Surrogate-model predictions

surrogate r2SCAN+rVV10 run on Ta2Se (001)/PtGe2 (010) finished: work of separation W_sep = 0.6 J/m²
surrogate r2SCAN+rVV10 run on CoSi2 (110)/cubic La (110) finished: work of separation W_sep = 3.7 J/m²
surrogate r2SCAN+rVV10 run on I4/mcm Ta2Ni(110) on Fd-3m MgCu2(111) finished: work of separation W_sep = 4.5 J/m²
surrogate r2SCAN+rVV10 run on PaN (111)/Cu2O (111) (remark: this method failed a lab check: work of separation) finished: work of separation W_sep = 4.5 J/m²
surrogate r2SCAN+rVV10 run on VIr3 (111)/MgH2 (101) (remark: this method failed a lab check: work of separation) finished: work of separation W_sep = 2.6 J/m²
surrogate r2SCAN+rVV10 run on Pt(111) on TiSi2(111) (C54 structure) (remark: this method has passed no lab check, and failed one on pairs that react) finished: work of separation W_sep = 4.1 J/m²
surrogate r2SCAN+rVV10 run on TiIr3 (100)/GaSe (0001) [P6_3/mmc] (remark: this method failed a lab check: work of separation) finished: work of separation W_sep = 1.3 J/m²
surrogate r2SCAN+rVV10 run on CuAu (101)/tugarinovite-structured WO2 (111) interface (remark: this method has passed no lab check, and failed one on pairs that react) finished: work of separation W_sep = 2 J/m²
surrogate r2SCAN+rVV10 run on Fm-3m Pt(100) on Cmc21 BaZnF4(010) (remark: this method failed a lab check: work of separation) finished: work of separation W_sep = 0.5 J/m²
surrogate r2SCAN+rVV10 run on W (110)/rutile-structured MgF2 (100) interface (remark: this method failed a lab check: a work of adhesion's change between two substrates) finished: work of separation W_sep = 0.6 J/m²
surrogate r2SCAN+rVV10 run on α-W (100)/TiRu (110) finished: work of separation W_sep = 5.2 J/m²
surrogate r2SCAN+rVV10 run on ThN (100)/Y3TaO7 (010) (remark: this method failed a lab check: work of separation) finished: work of separation W_sep = 1.4 J/m²